Zr3Ti3Co6O22 [R3m]
functional: ML-r²SCAN
cohesive energy with spin-orbit coupling: 5.90 eV/atom

MoPd4Au [C2/m]
functional: ML-r²SCAN
cohesive energy with spin-orbit coupling: 4.34 eV/atom

Mn3Ni [Cmmm]
functional: ML-r²SCAN
cohesive energy with spin-orbit coupling: 3.72 eV/atom

Ca2PdZn3 [R-3m]
functional: ML-r²SCAN
cohesive energy with spin-orbit coupling: 2.59 eV/atom

Si8ZnTe2 [C2/m]
functional: ML-r²SCAN
cohesive energy with spin-orbit coupling: 3.80 eV/atom

Mg8Cu8Pd8PtAu7 [Pm]
functional: ML-r²SCAN
cohesive energy with spin-orbit coupling: 3.79 eV/atom

C12H16PtS8 [P1]
functional: ML-r²SCAN+rVV10
cohesive energy with spin-orbit coupling: 4.40 eV/atom

Ti5Pd4Ge [P4/mmm]
functional: ML-r²SCAN
cohesive energy with spin-orbit coupling: 4.91 eV/atom

Na2HgRuF8 [P2/m]
functional: ML-r²SCAN
cohesive energy with spin-orbit coupling: 3.56 eV/atom

Zr4BiGe [I4mm]
functional: ML-r²SCAN
cohesive energy with spin-orbit coupling: 5.18 eV/atom

La2Pt6P3 [I4_1/amd]
functional: ML-r²SCAN
cohesive energy with spin-orbit coupling: 5.55 eV/atom

Tm5AgAu4 [P4/mmm]
functional: ML-r²SCAN
cohesive energy with spin-orbit coupling: 4.65 eV/atom

Y4Ge2C2S [R-3m]
functional: ML-r²SCAN
cohesive energy with spin-orbit coupling: 5.72 eV/atom

Ca2Ir4ScGe3 [P-4m2]
functional: ML-r²SCAN
cohesive energy with spin-orbit coupling: 5.28 eV/atom

YTl2S [R3m]
functional: ML-r²SCAN+rVV10
cohesive energy with spin-orbit coupling: 3.77 eV/atom

FeSnSe [Pca2_1]
functional: ML-r²SCAN
cohesive energy with spin-orbit coupling: 3.46 eV/atom

Li4Zn3In [P-4m2]
functional: ML-r²SCAN
cohesive energy with spin-orbit coupling: 1.91 eV/atom

Sr7Ta3Bi8As7 [C2/m]
functional: ML-r²SCAN+rVV10
cohesive energy with spin-orbit coupling: 3.77 eV/atom

Ta2PtAs7 [C2/m]
functional: ML-r²SCAN+rVV10
cohesive energy with spin-orbit coupling: 4.66 eV/atom

NaBiF4 [Im-3m]
functional: ML-r²SCAN
cohesive energy with spin-orbit coupling: 3.65 eV/atom

SrAg4Pd6Au2 [P-31c]
functional: ML-r²SCAN
cohesive energy with spin-orbit coupling: 3.67 eV/atom

VMnCoAg [Pmmm]
functional: ML-r²SCAN
cohesive energy with spin-orbit coupling: 3.83 eV/atom

Mg2SnTe4 [Pnma]
functional: ML-r²SCAN+rVV10
cohesive energy with spin-orbit coupling: 2.91 eV/atom

Ti6CrBi2 [P-62m]
functional: ML-r²SCAN
cohesive energy with spin-orbit coupling: 3.97 eV/atom

BTe [C2/m]
functional: ML-r²SCAN+rVV10
cohesive energy with spin-orbit coupling: 4.21 eV/atom

KAgIrF6 [P-31c]
functional: ML-r²SCAN
cohesive energy with spin-orbit coupling: 3.64 eV/atom

Ti3MoRu [Cmcm]
functional: ML-r²SCAN
cohesive energy with spin-orbit coupling: 5.52 eV/atom

Y47Ga2Sn14SbRu7 [P-4m2]
functional: ML-r²SCAN
cohesive energy with spin-orbit coupling: 4.62 eV/atom

Mn2Au2Zn3 [C2/m]
functional: ML-r²SCAN
cohesive energy with spin-orbit coupling: 2.82 eV/atom

Al5Cu2 [Cmcm]
functional: ML-r²SCAN
cohesive energy with spin-orbit coupling: 3.72 eV/atom

Sr8Ag2Zn [P1]
functional: ML-r²SCAN
cohesive energy with spin-orbit coupling: 2.11 eV/atom

LaGe3Au9 [C2/m]
functional: ML-r²SCAN
cohesive energy with spin-orbit coupling: 3.86 eV/atom